Predictions of a model fitted to DFT for known or invented materials (not simulated directly)

When Au (111) [Fm-3m] with a Sn (110) [I41/amd] overlayer is calculated with ML-r2SCAN+rVV10, the contact potential V_c is -0.71 eV.

When I-43d Cu15Si4(110) on P63/mmc Tm(0001) is calculated with ML-r2SCAN+rVV10, the contact potential V_c is 1.12 eV.

We ran ML-r2SCAN+rVV10 on Pb (110) [Fm-3m] with a TaN (100) [Fm-3m] overlayer and found that its contact potential V_c is -0.71 eV.

When PtSn (10-10) [P63/mmc] with a Rh (111) [Fm-3m] overlayer is calculated with ML-r2SCAN+rVV10, the contact potential V_c is 0.73 eV.

When MoP (10-11) [P-6m2] with a Ru (0001) [P63/mmc] overlayer is calculated with ML-r2SCAN+rVV10, the contact potential V_c is 0.71 eV.

When C2/m Sr2Ru3O10(10-1) on Pm-3m VIr3(110) is calculated with ML-r2SCAN+rVV10, the contact potential V_c is 0.94 eV.

When Fm-3m VN(100) on P-6m2 WC(10-11) is calculated with ML-r2SCAN+rVV10, the contact potential V_c is -0.57 eV.

When R-3m B13C2(01-12) on P4/mmm NbRu(111) is calculated with ML-r2SCAN+rVV10, the contact potential V_c is 0.79 eV.

When Ti2GaN (0001) [P63/mmc] with a TaB2 (10-11) [P6/mmm] overlayer is calculated with ML-r2SCAN+rVV10, the contact potential V_c is -0.41 eV.

When NbP (101) [I41md] with a TiAl (001) [P4/mmm] overlayer is calculated with ML-r2SCAN+rVV10, the contact potential V_c is -0.07 eV.

When Sr (0001) [P63/mmc] with a Pd4S (001) [P-421c] overlayer is calculated with ML-r2SCAN+rVV10, the contact potential V_c is 1.98 eV.

We ran ML-r2SCAN+rVV10 on ScS (100) [Fm-3m] with an YSi2 (103) [I41/amd] overlayer and found that its contact potential V_c is 1.52 eV.

When TmAu (100) [Pm-3m] with a NbIr3 (100) [Pm-3m] overlayer is calculated with ML-r2SCAN+rVV10, the contact potential V_c is 1.33 eV.

When Pm-3m ScPd3(110) on P-3m1 SiTe2(0001) is calculated with ML-r2SCAN+rVV10, the contact potential V_c is -0.58 eV.

When NbC (100) [Fm-3m] with a Re (0001) [P63/mmc] overlayer is calculated with ML-r2SCAN+rVV10, the contact potential V_c is 1.34 eV.

We ran ML-r2SCAN+rVV10 on Ir (111) [Fm-3m] with an YSi2 (10-10) [P6/mmm] overlayer and found that its contact potential V_c is -1.03 eV.

When MoB2 (10-11) [R-3m] with a VB (111) [Cmcm] overlayer is calculated with ML-r2SCAN+rVV10, the contact potential V_c is -0.01 eV.

We ran ML-r2SCAN+rVV10 on Pd7Se4 (100) [P21212] with a Ta (110) [Im-3m] overlayer and found that its contact potential V_c is 0.00 eV.

When Pt (100) [Fm-3m] with a RuO2 (100) [P42/mnm] overlayer is calculated with ML-r2SCAN+rVV10, the contact potential V_c is 0.00 eV.

We ran ML-r2SCAN+rVV10 on Fm-3m Al(111) on R-3m Ti5Al2C3(0001) and found that its contact potential V_c is -0.71 eV.

When HoRh (111) [Pm-3m] with a FeAl6 (001) [Cmcm] overlayer is calculated with ML-r2SCAN+rVV10, the contact potential V_c is 0.47 eV.

We ran ML-r2SCAN+rVV10 on Ti3Al (0001) [P63/mmc] with a MgAu (111) [Pm-3m] overlayer and found that its contact potential V_c is -0.08 eV.

When P6/mmm LaZn5(0001) on P63/mmc Be(10-11), fit 3 is calculated with ML-r2SCAN+rVV10, the contact potential V_c is -0.55 eV.

We ran ML-r2SCAN+rVV10 on GdSb (100) [Fm-3m] with a NdTe (100) [Fm-3m] overlayer and found that its contact potential V_c is -0.98 eV.

When ScGe (001) [Cmcm] with a FeNi3 (100) [Pm-3m] overlayer is calculated with ML-r2SCAN+rVV10, the contact potential V_c is 1.18 eV.

When Nb3Sn (100) [Pm-3n] with a TiAlN2 (001) [P4/mmm] [rock salt (100)] overlayer, fit 3 is calculated with ML-r2SCAN+rVV10, the contact potential V_c is -2.17 eV.

We ran ML-r2SCAN+rVV10 on ZrGe (001) [Pnma] with a TiW (111) [Fd-3m] [bcc (111)] overlayer and found that its contact potential V_c is -0.19 eV.

When TaB2 (0001) [P6/mmm] with a TaIrTe4 (001) [Pmn21] overlayer, fit 3 is calculated with ML-r2SCAN+rVV10, the contact potential V_c is -0.46 eV.

When La (0001) [P63/mmc] with a Sr (10-10) [P63/mmc] overlayer is calculated with ML-r2SCAN+rVV10, the contact potential V_c is -0.68 eV.

We ran ML-r2SCAN+rVV10 on I4/mmm TiH2(101) on P42/n Zr3Ge(100) and found that its contact potential V_c is 0.65 eV.

We ran ML-r2SCAN+rVV10 on Ta3B2 (110) [P4/mbm] with a Ni2Ge (001) [Pnma] overlayer and found that its contact potential V_c is -0.15 eV.

When TaNi3 (100) [Pmmn] with a MgPd (100) [Pm-3m] overlayer is calculated with ML-r2SCAN+rVV10, the contact potential V_c is -0.45 eV.